Machine-learning estimates, not calculations

trigonal SrZn2P2(10-11) deposited on trigonal CaMg2Bi2(0001) was studied in ML-r²SCAN+rVV10, where its separation work equals 0.82 J m⁻².

Within ML-r²SCAN+rVV10, P-3m1 Ta2C(0001) on Pm-3m TlCl(100) (remark: this method failed a lab check: work of separation) is found to have a separation work of 0.66 J m⁻².

tetragonal MoO2(100) deposited on orthorhombic Sr2Si(001) was studied in ML-r²SCAN+rVV10 (remark: this method failed a lab check: work of separation), where its separation work equals 2.02 J m⁻².

orthorhombic ZrGe2(001) deposited on hexagonal Os(0001) was studied in ML-r²SCAN+rVV10, where its separation work equals 3.62 J m⁻².

Within ML-r²SCAN+rVV10, Pm-3m Sr3BiN(110) on I-42d CuAlS2(110) is found to have a separation work of 1.14 J m⁻².

hexagonal MnSb(10-11) deposited on cubic KH(100) was studied in ML-r²SCAN+rVV10 (remark: this method failed a lab check: work of separation), where its separation work equals 0.67 J m⁻².

cubic ThN(111) deposited on rhombohedral Sb2Te3(0001) was studied in ML-r²SCAN+rVV10 (remark: this method failed a lab check: work of separation), where its separation work equals 1.76 J m⁻².

Within ML-r²SCAN+rVV10, cubic YIr2(100) deposited on orthorhombic Pd3S(001) is found to have a separation work of 3.67 J m⁻².

Within ML-r²SCAN+rVV10, the V(110)/rock salt-structured TaN(110) interface (remark: this method has passed no lab check, and failed one on pairs that react) is found to have an ideal work of separation (W_sep) of 4.94 J m⁻².

orthorhombic SrSnO3(010) deposited on cubic GaAs(100) was studied in ML-r²SCAN+rVV10, where its separation work equals 1.53 J m⁻².

tetragonal MoSi2(110) deposited on rhombohedral ZnGeO3(0001) was studied in ML-r²SCAN+rVV10 (remark: this method failed a lab check: work of separation), where its separation work equals 1.16 J m⁻².

hexagonal Y5Ge3(10-10) deposited on cubic Pb(111) was studied in ML-r²SCAN+rVV10, where its separation work equals 1.89 J m⁻².

Within ML-r²SCAN+rVV10, P4/mmm Ba2Nb5O9(001) on P63/mmc MoSe2(0001) (remark: this method failed a lab check: work of separation) is found to have a separation work of 0.98 J m⁻².

Within ML-r²SCAN+rVV10, cubic TiRu(110) deposited on hexagonal Ti2AlC(0001) is found to have a separation work of 4.69 J m⁻².

Within ML-r²SCAN+rVV10, the NiAl(110)/Sr-terminated SrHfO3(010) interface (remark: this method failed a lab check: a work of adhesion's change between two substrates) is found to have an ideal work of separation (W_sep) of 1.09 J m⁻².

tetragonal Ti4O5(100) deposited on hexagonal MoP(0001) was studied in ML-r²SCAN+rVV10, where its separation work equals 3.53 J m⁻².

Within ML-r²SCAN+rVV10, tetragonal TaO2(100) deposited on SiO2(001) (I-42d) (remark: this method failed a lab check: work of separation) is found to have a separation work of 2.23 J m⁻².

Within ML-r²SCAN+rVV10, F-43m BeTe(110) on Pnnm InS(100) is found to have a separation work of 0.27 J m⁻².

orthorhombic SrRuO3(010) deposited on cubic BaNbO3(110) was studied in ML-r²SCAN+rVV10, where its separation work equals 2.17 J m⁻².

Within ML-r²SCAN+rVV10, orthorhombic VB(010) deposited on orthorhombic CuSe2(101) is found to have a separation work of 4.11 J m⁻².

Within ML-r²SCAN+rVV10, tetragonal Ta2Ni(110) deposited on orthorhombic FeP2(010) (remark: this method failed a lab check: work of separation) is found to have a separation work of 4.53 J m⁻².

cubic ScS(100) deposited on cubic Co3O4(100) was studied in ML-r²SCAN+rVV10 (remark: this method failed a lab check: work of separation), where its separation work equals 3.81 J m⁻².

I41/amd Sn(101) on Pm-3m ThRh3(111) was studied in ML-r²SCAN+rVV10, where its separation work equals 3.01 J m⁻².

Within ML-r²SCAN+rVV10, rhombohedral LiPb(10-11) deposited on rhombohedral KBrO3(11-20) (remark: this method failed a lab check: work of separation) is found to have a separation work of 1.01 J m⁻².